IrMgH6 (No. 166)
functional: ML-DFT (r2SCAN)
energy spacing of the two uppermost valence bands: 0.064 eV

Y2Si3N6 (No. 155)
functional: ML-r2SCAN + SOC
valence-band spin-splitting energy: 0.14 meV

ZnPdRhTi (No. 119)
functional: ML-DFT (r2SCAN)
DOS at the Fermi level (SOC included): 0.344 per eV per atom

AgGe2SbS4 (No. 160)
functional: ML-r2SCAN+rVV10
cohesive energy per atom: 3.47 eV atom⁻¹

Ti2Mo2C3 (C2/m), neutral Mo vacancy, Mo-rich
functional: ML-DFT (r2SCAN)
change in total magnetization: 0.00 μB

YAgO2 (No. 166)
functional: ML-GW (G0W0@r2SCAN)
predicted electronic band gap E_g with SOC included: 4.13 eV

Sn8Mn4Yb (No. 139)
functional: ML-DFT (r2SCAN)
elastic modulus c12: 30 GPa

RhNi9Fe2 (No. 123)
functional: ML-DFT (r2SCAN)
maximum Drude plasma frequency: 5.86 eV

Zn23H32O6 (No. 1)
functional: ML-r2SCAN + SOC
r2SCAN band gap with spin-orbit coupling: 2.06 eV

Hg3MgAs16 (No. 1), for T = 300 K
functional: ML-r2SCAN+rVV10
lattice thermal conductivity κ_L: 0.50 W/mK

Mn4AlSGe (P1)
functional: ML-DFT (r2SCAN)
ferromagnetic stabilization energy relative to the lowest competing magnetic order: -105 meV per magnetic atom

AuAg2Ni (No. 123)
functional: ML-DFT (r2SCAN)
v_F,rms: 6.56 ×10⁵ m/s